Output of a DFT surrogate for possibly hypothetical materials (not first-principles results):

ML-r²SCAN run on Zn4Rh5Ge(110) surface (space group P4/mmm) finished: E_surf = 1.8 J m-2
ML-r²SCAN run on Cu with Cr in solid solution (450 K) finished: grain boundary segregation free energy = -0.3 eV